Approximate values from a learned model for real and hypothetical materials (not first-principles results).

Q: What does ML-r2SCAN meta-GGA give for the (12-32) surface of BSiAsSe in R3m?
A: The specific surface energy is 0.83 J m⁻².